formula	space group	functional	single-crystal elastic constant C44 [GPa]
Mn10Co15Ir3Pd2	Cmmm	ML-r²SCAN	126.9
TaTe₂Br₆	P1̄, No. 2	ML-r²SCAN+rVV10	5.9
Sr2CuO2F	R-3m	ML-r²SCAN	15.9
HfNb₂B₆	Cm, No. 8	ML-r²SCAN	238.0
Ta₁₀CoWO	I4/mcm, No. 140	ML-r²SCAN	94.0
Pr₂Cu₂O₅	Pbam, No. 55	ML-r²SCAN	63.3
Sc₄Mg₂AgZn	R3̄m, No. 166	ML-r²SCAN	29.3
MoSn5	Cmmm	ML-r²SCAN	31.7
Sr2MnZn2As2O2	I4/mmm	ML-r²SCAN	40.1
C₈H₅IrNO₂S	P2₁/m, No. 11	ML-r²SCAN+rVV10	8.3
Al₆V₃Cu₁₆Bi₂Au₃	P31m, No. 157	ML-r²SCAN	33.2
Zr₂VS₄	C2/m, No. 12	ML-r²SCAN	63.2